Within ML-hybrid DFT (HSE06), HoN3O9 (I-43m, No. 217) (remark: 4f levels left out) is found to have a predicted bandgap of 5.39 eV.
PoS2 (C2/m, No. 12) was studied in ML-r2SCAN+rVV10, where its formation enthalpy equals -0.05 eV per atom.
Within ML-DFT (r2SCAN), Sb on BAs(110) is found to have an interfacial energy of 1.04 J/m2.
amorphous As53Al41Ta6 oxynitride with 14% N was studied in ML-DFT (r2SCAN) (remark: a learned potential made the glass), where its predicted electronic band gap taking tail states into account equals 3.00 eV.
non-crystalline 61.2La2O3·27.6HfO2·11.2Nb2O5 was studied in ML-r2SCAN with HSE06's shift (remark: a learned potential made the glass; this method failed a lab check), where its predicted optical band gap (Tauc) equals 4.72 eV.
Within ML-DFT (PBEsol), Ca5YGe3 (Imm2) is found to have a formation enthalpy of -0.60 eV per atom.
Within ML-RPBE, a (10-11) slab of N3Te8 (R-3, No. 148) is found to have an oxygen adsorption energy calculated with the RPBE functional of 1.42 eV.
Within ML-r2SCAN+U, Cu(VO)2(PtO4)2 (Cc) is found to have a m_h of 6.5 m0.